YZn2MoO6 in I41/acd / ML-r2SCAN meta-GGA / magnetisation 0.04 T
BaNi2P2 in #139 / ML-r2SCAN meta-GGA / magnetisation 0.04 T
ScTi2Mn2Cu2O10 in #2 / ML-r²SCAN+U / magnetisation 0.13 T
ZnBiFeB2O7 in Cmm2 / ML-r2SCAN meta-GGA / magnetisation 0.00 T
In2VO6 in #36 / ML-r2SCAN meta-GGA / magnetisation 0.05 T
La8Co7Sn6Mo2Au10 in #11 / ML-r2SCAN meta-GGA / magnetisation 0.01 T
RaOsF6 in #148 / ML-r2SCAN meta-GGA / magnetisation 0.18 T
FeCoRh2As8 in P2/m / ML-r2SCAN meta-GGA / magnetisation 0.01 T